Machine-learning estimates, not calculations

At the estimated HSE06 level, a Sb dopant on a B site next to a Mg dopant on a B site (Sb_B–Mg_B) in cubic BN shows an E_bind (neutral pair from neutral constituents, positive means attraction) of 4.27 eV.
According to surrogate HSE06, a Si-on-C antisite next to an Au dopant on a C site (Si_C–Au_C) in 4H-SiC (space group P63mc) has an E_bind (Au_C^{2-} + Si_C^{0} -> (Au_C–Si_C)^{2-}, positive means attraction) of 0.26 eV.
According to ML-HSE06, an In dopant on a Ca site next to a Ge dopant on a Ca site (In_Ca–Ge_Ca) in cubic CaF2 has an E_bind (Ge_Ca^{2-} + In_Ca^{+} -> (Ge_Ca–In_Ca)^{-}, positive means attraction) of 1.25 eV.
According to ML-estimated HSE06, vanadium at an interstitial site next to a C dopant on an O site in ZnO has an E_bind (C_O^{0} + vanadium_i^{3+} -> (C_O–vanadium_i)^{3+}, positive means attraction) of 1.2 eV.